compound  symmetry  method  remark  result
amorphous Al2O3-Sc2O3-SiO2 (33.6 mol% Sc2O3 and 18.2 mol% SiO2, balance Al2O3)  -  ML-r2SCAN  a learned potential made the glass  predicted electronic gap counting tail states 4.2 eV
AgTaO3/PbSnO3 heterojunction, pseudomorphic on BaTi0.25Ge0.75O3(001)  -  an ML model of a dielectric-dependent hybrid+SOC  this method failed a lab check  VBM of the first layer relative to the second layer 0.1 eV
Na3Ag9I3Cl8F  R3  ML-HSE06  -  predicted E_g 2.6 eV
trigonal Sb2Te(0001) on tetragonal AgYTe2(001)  -  ML-r2SCAN+rVV10 with HSE06 band edges  this method failed a lab check  n-SBH 0.8 eV